Surrogate-model predictions

ML-predicted r2SCAN+rVV10 predicts that LaYO<sub>3</sub>(100)/cubic SrZrO<sub>3</sub>(110) has an ideal work of separation of 2.79 J m⁻².
ML-predicted r2SCAN+rVV10 gives FeRh(100)/CdSnAs<sub>2</sub>(100) (remark: this method failed a lab check: work of separation) an ideal work of separation of 1.99 J m⁻².
ML-predicted r2SCAN+rVV10 gives LaZn(110)/TbNiSb(110) (remark: this method failed a lab check: work of separation) an ideal work of separation of 2.05 J m⁻².
ML-predicted r2SCAN+rVV10 predicts that MgAu(110)/SrAl<sub>4</sub>O<sub>7</sub>(001) (remark: this method failed a lab check: work of separation) has an ideal work of separation of 1.42 J m⁻².